junction between In0.375Ga0.625As0.875Sb0.125 and ZnS0.0625Se0.4375Te0.5 (substrate: Zn0.5625Cd0.4375Se0.75Te0.25(001))
functional: ML-HSE06 with spin–orbit coupling
remark: this method failed a lab check
conduction band offset Ec(ZnS0.0625Se0.4375Te0.5) − Ec(In0.375Ga0.625As0.875Sb0.125): 0.90 eV

junction between InAs1−xSbx (x = 0.125) and In0.25Al0.125Ga0.625As (substrate: GaSb(001))
functional: ML-HSE06 with spin–orbit coupling
remark: this method failed a lab check
conduction band offset Ec(In0.25Al0.125Ga0.625As) − Ec(InAs0.875Sb0.125): 0.23 eV

junction between ZnS1−xTex (x = 0.5) and ZnS1−xSex (x = 0.75) (substrate: ZnSe(110))
functional: ML-HSE06 with spin–orbit coupling
remark: this method failed a lab check
conduction band offset Ec(ZnS0.25Se0.75) − Ec(ZnS0.5Te0.5): -0.42 eV

Al0.1875Ga0.8125Sb/In0.125Al0.875Sb on In0.625Al0.375As(001)
functional: ML-HSE06 with spin–orbit coupling
remark: this method failed a lab check
conduction band offset Ec(In0.125Al0.875Sb) − Ec(Al0.1875Ga0.8125Sb): -0.07 eV

junction between aluminum arsenide and In0.0625Al0.8125Ga0.125As0.1875P0.8125 (substrate: Si(001))
functional: ML-HSE06 with spin–orbit coupling
remark: this method failed a lab check
conduction band offset Ec(In0.0625Al0.8125Ga0.125As0.1875P0.8125) − Ec(AlAs): -0.04 eV

In0.25Al0.0625Ga0.6875Sb/In0.125Al0.875As on GaSb(001)
functional: ML-HSE06 with spin–orbit coupling
remark: this method failed a lab check
conduction band offset Ec(In0.125Al0.875As) − Ec(In0.25Al0.0625Ga0.6875Sb): -0.05 eV

In0.25Al0.4375Ga0.3125N/In0.1875Al0.25Ga0.5625N on GaN(0001)
functional: ML-HSE06 with spin–orbit coupling
remark: this method failed a lab check
conduction band offset Ec(In0.1875Al0.25Ga0.5625N) − Ec(In0.25Al0.4375Ga0.3125N): -0.02 eV

junction between zinc selenide and Si1−xGex (x = 0.6875) (substrate: Ge(110))
functional: ML-HSE06 with spin–orbit coupling
remark: this method failed a lab check
conduction band offset Ec(Si0.3125Ge0.6875) − Ec(ZnSe): -0.06 eV